# Machine-learning estimates for possibly hypothetical materials (not first-principles results)

When monoclinic CsAuP2S7 in C2/c is calculated with ML-r2SCAN+rVV10, the E_form is -0.47 eV per atom.
We ran ML-r2SCAN on orthorhombic Y3Ga3Si2 in Cmcm and found that its E_form is -0.73 eV per atom.
When monoclinic MgGeSe3 in P21/m is calculated with ML-r2SCAN+rVV10, the E_form is -0.71 eV per atom.
We ran ML-r2SCAN+U on monoclinic RaTiGe7O17 in P21/c and found that its E_form is -2.18 eV per atom.
We ran ML-r2SCANh on ScFe3C3 in P63/mmc and found that its E_form is -0.03 eV per atom.
When triclinic Hf2SiBi2 in P1 is calculated with ML-r2SCAN+rVV10, the E_form is -0.39 eV per atom.
When monoclinic AgPdI4 in C2/c is calculated with ML-r2SCAN+rVV10, the E_form is -0.20 eV per atom.
We ran ML-r2SCAN on monoclinic HfTaN3 in P21/c and found that its E_form is -1.51 eV per atom.
We ran ML-r2SCAN+U on Cs2RbFeF6 in Fm-3m and found that its E_form is -2.97 eV per atom.
We ran ML-r2SCAN on orthorhombic CoZn3 in Pmmn and found that its E_form is -0.01 eV per atom.
We ran ML-r2SCAN on Mo3SiN4 in P-3m1 and found that its E_form is -0.51 eV per atom.
We ran ML-r2SCAN+rVV10 on monoclinic K2SbCl5 in P21/c and found that its E_form is -1.75 eV per atom.
We ran ML-PBEsol on tetragonal YVNb in P4/nmm and found that its E_form is 0.13 eV per atom.
We ran ML-r2SCAN+rVV10 on cubic LiY3O3N in Pm-3m and found that its E_form is -2.89 eV per atom.
We ran ML-r2SCAN on RhIn5 in Pmma and found that its E_form is -0.23 eV per atom.
When orthorhombic Mn5Pd6Au in Immm is calculated with ML-r2SCAN, the E_form is -0.51 eV per atom.
We ran ML-r2SCAN+U on monoclinic K2Mn7Fe4O20(OH)2 in Cm and found that its E_form is -1.82 eV per atom.
When rhombohedral BiV2SbAs2Br4 in R3m is calculated with ML-HSE06+D3, the E_form is -0.67 eV per atom.
We ran ML-r2SCAN on monoclinic ordered Zn0.5Hg0.5SeO4 in C2/m and found that its E_form is -0.84 eV per atom.
We ran ML-r2SCAN on cubic ScZnIrNi in F-43m and found that its E_form is -0.58 eV per atom.
We ran ML-r2SCAN on tetragonal Sc3Ti3AlGe in I4/mmm and found that its E_form is -0.39 eV per atom.
When HfWO5 in P3m1 is calculated with ML-r2SCAN+rVV10, the E_form is -2.85 eV per atom.
When Au3SiBi in Imma is calculated with ML-r2SCAN, the E_form is 0.03 eV per atom.
We ran ML-r2SCAN on monoclinic Al2Zn4Sn3 in C2/m and found that its E_form is 0.14 eV per atom.